Surrogate-model predictions

Calculations on trigonal Ni2In3(10-10) covered by cubic Co2MnSi(111) with ML-estimated r2SCAN+rVV10 yield a work of separation of 3.42 J/m².
With ML-estimated r2SCAN+rVV10, we obtain for Pmmn TaNi3(010) on Pm-3m Na3OCl(110) (remark: this method failed a lab check: work of separation) a work of separation of 1.49 J/m².
Calculations on orthorhombic Pb3O4(100) covered by hexagonal Ti3Se4(10-10) with ML-estimated r2SCAN+rVV10 (remark: this method failed a lab check: work of separation) yield a work of separation of 2.97 J/m².
Calculations on tetragonal BaTe3(001) covered by rock-salt HoN(100) with ML-estimated r2SCAN+rVV10 yield a work of separation of 0.5 J/m².